## InP–B0.9Be0.1O1.45 interface
ML-r2SCAN with hybrid band edges results
remark: a learned potential made the glass; this method failed a lab check
electron barrier: 4.97 eV

## Ti2FeC (P63/mmc, #194)
ML-r2SCAN, from the Fermi surface results
mean plasma frequency: 2.79 eV

## Hf3AlC (Cmcm)
ML-r2SCAN+rVV10 results
shear modulus: 109 GPa

## CePd3B (P4mm), (111) surface
ML-r2SCAN results
adsorption energy of O by r2SCAN: -1.75 eV

## GdYbV2O8(105) slab (I-4m2, #119)
ML-r2SCAN results
adsorption energy of CH3 by r2SCAN: 0.44 eV

## Pb(111) on Bi2O3(−101) (bismite structure)
ML-r2SCAN+rVV10 results
remark: this method failed a lab check
work of separation: 0.40 J/m²

## Rh3PdSc4(101) slab (I4/mmm, #139)
ML-RPBE results
adsorption energy of H by RPBE: -0.57 eV

## SrVRh2NO (P-4m2, #115)
ML-r2SCAN results
shear modulus: 73 GPa

## Ba8AcCe3Bi4O24 (P21/c, #14)
ML-r2SCAN results
static dielectric constant: 33.3

## KN4 (P-1, #2)
ML-r2SCAN results
shear modulus: 7.7 GPa

## AcAlN2 (Pmmn), N vacancy
ML-r2SCAN with HSE06 band edges results
remark: further charges may be stable
transition level above valence band (+1/0): 1.69 eV

## Pnma LaScO3(100)/Fm-3m GeTe(110) junction
ML-r2SCAN+rVV10 results
remark: this method failed a lab check
work of separation: 0.83 J/m²

## AgGaAt4 (I-4, #82)
ML-HSE06 results
predicted band gap: 2.20 eV

## Y3CuO6(1-10) slab (P-1, #2), from the bulk band edges
ML-HSE06 results
ionization potential: 7.02 eV

## R-3m RbLuO2(10-14)/I4/mmm Ba2ZnN2(001) junction
ML-r2SCAN+rVV10 results
remark: this method failed a lab check
work of separation: 0.85 J/m²

## TiNi in contact with AlGaN2(000-1)
ML-r2SCAN with HSE06 band edges results
remark: this method failed a lab check
electron barrier: 1.33 eV

## amorphous SiO2–HfO2 dielectric stack whose zirconium oxide interlayer contains 3.6×10¹⁴ cations per square centimetre
ML-r2SCAN results
remark: a learned potential made the glass; this method failed a lab check; the HfO2 is largely crystalline
threshold shift: -0.091 V

## NdCrOSe2 (C2/m, #12)
ML-r2SCAN results
hole mass: 0.50 m_e

## Al3Zn3Cr4Cu6Rh6 (P1), neutral Cu vacancy, Cu-rich
ML-r2SCAN results
formation energy: 0.90 eV

## Ga4Si(110) slab (I4/m, #87)
ML-LDA results
work function: 4.43 eV

## Mn2Pd21B6 (Fm-3m)
ML-r2SCAN results
remark: without LO-TO splitting
highest zone-center phonon frequency: 502 cm⁻¹

## Im-3m W(110)/I-42d CuAlSe2(101) junction
ML-r2SCAN+rVV10 results
remark: this method failed a lab check
work of separation: 2.11 J/m²

## RhPt2Zn8 (Immm), (010) surface
an ML model of the study of adsorption in HSE06 (starting from r2SCAN+rVV10's structures) results
adsorption energy of S by HSE06: -0.99 eV

## amorphous Si68Ni32 at 2.633 g/cm³
ML-r2SCAN+rVV10 results
remark: a learned potential made the glass
formation energy: 0.03 eV/atom